Zr2Co2Si2Ge7 (I-4m2) was studied in ML-DFT-r2SCAN, where its rms Fermi velocity equals 3.59 ×10⁵ m/s.